Estimates, from a fitted model

# ML-estimated static dielectric constant ε_s; ML-estimated thermal conductivity κ [W/(cm K)]; ML-estimated bulk modulus B [GPa]; ML-estimated formation energy [eV per atom]
O10 Se3 Sr4 | 9.5 0.0152 55 -2.3
Nb1 Nd1 O6 Sr2 | 30.7 0.0182 131 -3.3
K₀.₂₅Cs₀.₇₅Br (#225) | 6.0 0.0084 14.6 -2.1
TiReO4 | 36.7 0.057 213 -2.4
La2CaSnO6 | 19.8 0.0294 134 -3.2
Ba5 O18 Te6 Zn1 | 11.3 0.0113 42.2 -2.0
Ta2ScH3O8 | 20.5 0.0202 125 -2.6
Bi(LaO2)3 | 25.2 0.0159 100 -3.1
Ca1 F14 Pb1 V2 | 8.1 0.0101 30.0 -2.9
Sr4GdB3O10 (Cm) | 10.8 0.0154 93 -3.3
Cl7 Nd10 O24 Te4 Tl1 | 14.4 0.0149 89 -2.7
Sr3MgTa2S9 | 31.0 0.0083 64 -1.7
Ba2Dy0.9Gd0.1NbCe0.018O6.04 | 41.1 0.0256 146 -3.4
Mo₀.₉₈Cr₀.₀₂S₂ | 12.5 0.68 53 -1.0
O15 Sb2 Sr5 Ta2 | 21.9 0.0165 140 -2.9
CaZrSi3O9 | 8.3 0.0330 134 -3.4
RbSbO3 | 8.6 0.0389 68 -1.8
CoNiRe3O8 | 13.1 0.0418 199 -1.5
H₂Ti₃.₆₈Si₀.₃₂S₄O | 14.5 0.0290 74 -1.5
Ba3 Hf1 O9 Ru2 | 36.1 0.0169 155 -2.6
Cl1 Cu1 O2 Sb1 | 15.5 0.0175 43.1 -1.1
F4 Ni1 Pd1 | 5.1 0.054 100 -2.0
PbTi₀.₄Hf₀.₆O₃ | 277 0.0158 103 -2.6
CaLaAlSe4 | 13.9 0.0093 44.2 -1.8